# Approximate values from a learned model for known or invented materials (not first-principles results)

With ML-DFT-r2SCAN, we obtain for HfNb4SiB4 (space group P6/mmm, hexagonal) a room-temperature resistivity of 20.4 μΩ·cm.

With ML-DFT-r2SCAN, we obtain for Ca3Ag2Ta7 (space group P21212, orthorhombic) a room-temperature resistivity of 73 μΩ·cm.

Calculations on CaCu5Si2 (space group C2/c, monoclinic) with ML-DFT-r2SCAN yield a room-temperature resistivity of 15.2 μΩ·cm.

With ML-DFT-r2SCAN, we obtain for MgV4SnTe5N (space group Cm, monoclinic) a room-temperature resistivity of 162 μΩ·cm.

With ML-DFT-r2SCAN, we obtain for SrCrSi (space group P4/nmm, tetragonal) a room-temperature resistivity of 69 μΩ·cm.

With ML-DFT-r2SCAN, we obtain for Sr5Ru3Zn2 (space group R-3m) a room-temperature resistivity of 50 μΩ·cm.

With ML-DFT-r2SCAN, we obtain for ScRu2As2 (space group I4/mmm, tetragonal) a room-temperature resistivity of 35.6 μΩ·cm.

Calculations on TaPt7 (space group P21/m, monoclinic) with ML-DFT-r2SCAN yield a room-temperature resistivity of 30.4 μΩ·cm.

With ML-DFT-PBEsol, we obtain for Co4Sn5 (space group Fmmm) a room-temperature resistivity of 39.8 μΩ·cm.

With ML-DFT-r2SCAN, we obtain for Pt7Au (space group Fm-3m, cubic) a room-temperature resistivity of 11.4 μΩ·cm.

With ML-PBEsol with spin–orbit coupling, we obtain for BaSn (space group Cmcm, orthorhombic) a room-temperature resistivity of 64 μΩ·cm.

Calculations on CuInAl (space group P4/nmm, tetragonal) with ML-DFT-PBEsol yield a room-temperature resistivity of 5.3 μΩ·cm.